Estimated by a model fitted to DFT

4H-SiC, substitutional C on the Si sublattice paired with In on the C site by ML-estimated HSE06 (remark: shallow levels aren't counted) => transition level below conduction band (0/-1) 1.24 eV
sapphire (Al2O3), Mg on Al's site next to W on Al's site by estimated HSE06 (remark: shallow levels aren't counted) => ε(+2/+1) measured down from the conduction band edge 5.21 eV
HfO2 [Pca21], complex of Zr substituting for Hf and an extra, interstitial Fe atom by ML-predicted HSE06 (remark: shallow levels aren't counted) => -1/-2 transition level relative to the CBM (downward) 0.74 eV